Output of a DFT surrogate (not simulated directly):

| formula | space group | system | functional | remark | ionisation energy [eV] |
|---|---|---|---|---|---|
| Ba2Hf3O8(31-1) slab | C2/m | from the bulk band edges | ML-HSE | - | 6.88 |
| Zn16Ti7SnO32 | C2/m | (001) surface, from the bulk band edges | ML-r²SCAN | - | 6.37 |
| ZnAu2F8(001) slab | C2/m | from the bulk band edges | ML-r2SCAN+rVV10 | - | 9.11 |
| Nb2TiO6(100) slab | P42/mnm | from the bulk band edges | ML-r2SCAN+U | - | 5.10 |
| K2CeO3(100) slab | C2/m | from the bulk band edges | ML-r2SCAN+U | - | 3.46 |
| HgCaSiS4(010) slab | P21/m | from the bulk band edges | ML-r2SCAN+rVV10 | - | 6.50 |
| RbReO4 | Pnma | (011) surface, from the bulk band edges | ML-r²SCAN | - | 7.39 |
| CaBiSbO6(20-21) slab | P-31c | from the bulk band edges | ML-r²SCAN | - | 7.64 |
| Ga2B6S6O15(0001) slab | P-3 | from the bulk band edges | ML-HSE | - | 6.72 |
| Ca3CrO6(21-34) slab | R-3 | from the bulk band edges | ML-r²SCAN | - | 5.00 |
| Rb3PO4(010) slab | Pnma | from the bulk band edges | ML-HSE | - | 4.54 |
| NdAlO3(100) slab | Pnma | from the bulk band edges | ML-HSE | 4f levels left out | 7.67 |
| CsCrTeO6(11-22) slab | P312 | from the bulk band edges | ML-HSE | - | 7.18 |
| CuSnAsS | R3m | (11-20) surface, from the bulk band edges | ML-r²SCAN | - | 4.72 |
| BeAl2Pb7S11 | P-1 | (111) surface, from the bulk band edges | ML-HSE | - | 5.46 |
| Ba3GeO5(101) slab | P4/ncc | from the bulk band edges | ML-HSE | - | 5.06 |
| InSiTe3(10-11) slab | P-31m | from the bulk band edges | ML-r2SCAN+rVV10 | - | 5.43 |
| Pt3SnO8 | P21/c | (130) surface, from the bulk band edges | ML-HSE | - | 7.87 |
| Li2Rh2US6(110) slab | C2/m | from the bulk band edges | ML-HSE | - | 5.91 |
| Na5GeAs3 | P21/c | (10-1) surface, from the bulk band edges | ML-HSE | - | 3.25 |
| BiGaSn2O8(015) slab | Immm | from the bulk band edges | ML-r²SCAN | - | 7.62 |
| La3ScO6(100) slab | Aem2 | from the bulk band edges | ML-r²SCAN | - | 4.40 |
| LiSbN2(101) slab | I41/amd | from the bulk band edges | ML-HSE | - | 5.64 |
| Ba2Ge3O8 | Pnc2 | (110) surface, from the bulk band edges | ML-r²SCAN | - | 6.20 |
| CaLaAgSe2S(100) slab | Pnma | from the bulk band edges | ML-HSE | - | 5.77 |
| MnTiBr6(100) slab | Fm-3m | from the bulk band edges | ML-HSE | - | 7.37 |
| Ruddlesden–Popper Ba3Sn2O7(001) slab | - | from the bulk band edges | ML-HSE | - | 4.74 |
| K3Sc3PoSe5(001) slab | P21/m | from the bulk band edges | ML-HSE | - | 1.96 |
| Cd3Hg2TeSe4 | Imm2 | (010) surface, from the bulk band edges | ML-r2SCAN+rVV10 | - | 5.46 |
| PuBr2Cl2 | C2/m | (010) surface, from the bulk band edges | ML-r2SCAN+rVV10 | - | 7.31 |
| Mg4ZrV4B2O19(11-21) slab | P3m1 | from the bulk band edges | ML-HSE | - | 8.93 |
| MgYF5 | C2221 | (001) surface, from the bulk band edges | ML-r²SCAN | - | 9.07 |